Estimates from a network trained on simulations (not calculations).

When a sodium interstitial (Naᵢ) in triclinic Bi₇Ta₃O₁₈ in P1, no. 1 is calculated with an ML model of the study of a defect (r2SCAN, against HSE06's band edges) (remark: further charges may be stable), the defect formation energy for a midgap Fermi level, minimized over the allowed atomic chemical potentials is 1.10 eV.
We ran ML-r2SCAN+rVV10 on the (01-14) surface of MgHg4Cd3 in P-3m1 and found that its surface energy γ is 0.58 J/m2.
We ran ML-DFT-r2SCAN on triclinic AcGaO₃ in P-1, no. 2 and found that its ε_s is 14.8.
When the (0001) surface plane of rhombohedral Mg₂Ti₃N₂ in R-3m, no. 166 is calculated with ML-DFT-r2SCAN, the work function φ is 4.06 eV.
We ran ML-DFT-r2SCAN on monoclinic Cu₂MgSnSe₄ in Cc, no. 9 (calculated at 300 K) and found that its κ_L (isotopically pure) is 4.4 W m-1 K-1.
We ran ML-r2SCAN with HSE06 band edges on the WB₂/CdZnTe₂(001) interface (remark: this method failed a lab check) and found that its electron injection barrier is 0.65 eV.
When orthorhombic LaVSiNi₃ in Pmm2, no. 25 is calculated with ML-DFT-r2SCAN, the plasma frequency is 2.26 eV.
We ran ML-DFT-HSE06 on the (010) surface plane of orthorhombic Li₃SrGaSe₄ in Pca2₁, no. 29 (from the bulk band edges) and found that its E_vac − E_VBM is 5.61 eV.
We ran ML-r2SCAN+rVV10 on P-6m2 ZrTe(10-10) on C2/m SrBi2O4(100) (remark: this method failed a lab check) and found that its work per unit area to separate the interface into two free surfaces is 0.24 J/m2.
We ran an ML model of a dielectric-dependent hybrid + SOC on PbHf₀.₅Zr₀.₅O₃/SrSnO₃ on a (001) PrScO₃ substrate (remark: this method failed a lab check) and found that its valence band offset (PbZr₀.₅Hf₀.₅O₃ relative to SrSnO₃) is 1.44 eV.
When Al₂₀.₉Hf₁₀.₃W₄.₂O₆₄.₆ glass is calculated with ML-r2SCAN+rVV10 (remark: a learned potential made the glass), the density is 5.84 g/cm3.
We ran ML-r2SCAN+rVV10 on monoclinic LaAgHgTe₃ in P2₁/m, no. 11 and found that its effective mass (holes) is 0.58 m₀.